{"compound": "Ag₂BeGeS₄", "space_group": "I4̄", "system": "Ag-site vacancy, Δμ at the growth limit of lowest defect ΔHf", "method": "ML-r2SCAN with HSE06 band edges", "remark": "further charges may be stable", "formation energy with Fermi level at valence band top (charge 0) [eV]": 1.2}
{"compound": "Fr₇K₂Ga₂₁H₃Au", "space_group": "R3", "method": "ML-r2SCAN+rVV10 and r2SCAN", "largest longitudinal g [mV m/N]": 45}